ML-DFT (r2SCAN) predicts that SrZn₂Ti₆ intermetallic in P4/mmm, #123 has an interband ε2 (1 eV) of 34.9.

ML-r2SCAN with independent particles and HSE06's gap gives Pb3LuTiNb3O14 in P1 a Abbe number of 22.1.

ML-r2SCAN with spin–orbit coupling gives C₂₀H₁₂N₂O₄Ca in P1̄, #2 a conduction spin splitting of 0.0 meV.

ML-r2SCAN+rVV10 predicts that Na4P3S in P63mc has a Debye temperature of the mean phonon frequency of 374 K.